Estimated by a model fitted to DFT

Crystal, Method, Remark, Result
Fm-3m Ag(100) on Pnma CaSnO3(010), estimated r2SCAN+rVV10, this method failed a lab check: work of separation, work per unit area to separate the interface into two free surfaces 1.26 J/m2
Cmcm TaB(001) on P63/mmc Zr3Al3C5(0001), estimated r2SCAN+rVV10, -, work per unit area to separate the interface into two free surfaces 3.26 J/m2
P4/nmm ZrS(001) on Pnma HfSi(110), estimated r2SCAN+rVV10, -, work per unit area to separate the interface into two free surfaces 1.3 J/m2
C2/c Pd5B2(201) on Pnma ScAlO3(110), estimated r2SCAN+rVV10, this method failed a lab check: work of separation, work per unit area to separate the interface into two free surfaces 1.34 J/m2
Zr(0001) bonded to Mo2C(110) (ζ-Fe2N structure), estimated r2SCAN+rVV10, "this method has passed no lab check, and failed one on pairs that react", reversible work per unit area to separate the interface into two free surfaces 4.81 J/m2
Pm-3n W(110) on Pm-3n Mo3Si(110), estimated r2SCAN+rVV10, -, work per unit area to separate the interface into two free surfaces 7.2 J/m2
P42/nmc HgI2(001) on P4/nmm PrSF(001), estimated r2SCAN+rVV10, -, work per unit area to separate the interface into two free surfaces 0.24 J/m2
Cmcm YGe3(010) on Pnma Cr3C2(001), estimated r2SCAN+rVV10, -, work per unit area to separate the interface into two free surfaces 4 J/m2